Learned estimates of DFT results (not first-principles results):

an ML model of the study of adsorption in HSE06 (starting from r2SCAN's structures) predicts that the ordered Sr1.5Ca0.5InO11 (101) surface (Pnma, no. 62) has an adsorption energy of CO by HSE06 of -0.76 eV. ML-r2SCANh predicts that Ag16InAl15S32 (I-4) has an estimated band gap of 3.02 eV. ML-r2SCAN predicts that Fe3Al on top of amorphous ZrO2 (remark: a learned potential made the glass; this method failed a lab check) has an effective work function of 4.00 eV. ML-r2SCAN predicts that La3CoSiS7 (P63, no. 173) has an estimated band gap of 0.70 eV.